Estimates, from a fitted model

ML-estimated electron effective mass [m₀]:
La2O2.55S0.45 = 1.18
potassium gallium phosphide (K3GaP2) (space group P21/c) = 0.324
Ba3Ti3NbIO11 = 1.55
Ba3BeTe4 = 0.476
cadmium oxide (CdO2) = 1.20
B0.98Br0.02 (space group R-3m) = 0.65
SbSeCl = 0.459
RuS1.44Se0.56 = 0.397
calcium gallium arsenide (Ca3GaAs3) (space group Pnma) = 0.360
Ba5SiBr6O4 = 0.477
Ba0.95Ge0.05Se = 0.484
BiSF = 0.406
CdAs2Se4 (space group Fd-3m) = 0.319
indium aluminum zinc oxide (InAlZn2O5) = 0.284
PrAsS4 = 1.08
niobium oxide (NbO4) = 2.89
barium silver sulfide (Ba5AgS8) = 0.99
lanthanum indium sulfide (La1.6In0.4S3) (space group C2/m) = 0.69
Sb4Pd2WSe9S = 0.454
barium tungsten molybdenum oxide (Ba3W1.96Mo0.04O9) = 4.67
H2Se (space group I41/amd) = 0.498
ErTeBr = 0.68
GaSbS3 = 0.65
GeC0.995N0.005 = 0.369